Estimated by a model fitted to DFT

1. tetragonal MnPd(001)/1T-PtTe2(0001): estimated r2SCAN+rVV10 work of separation 1.78 J/m²
2. cubic ScSb(100)/tetragonal RbN3(001): estimated r2SCAN+rVV10 (remark: this method failed a lab check: work of separation) work of separation 0.49 J/m²
3. Fm-3m YH2(111) on P63/mmc YCuO2(11-20): estimated r2SCAN+rVV10 (remark: this method failed a lab check: work of separation) work of separation 1.25 J/m²
4. fcc Pd(110)/α-BiNbO4(110): estimated r2SCAN+rVV10 (remark: this method failed a lab check: work of separation) work of separation 1.51 J/m²